Values estimated by a neural network for possibly hypothetical materials

[ML-r²SCAN] Zn₅Si₂In₄ (space group #55): bulk modulus = 62 GPa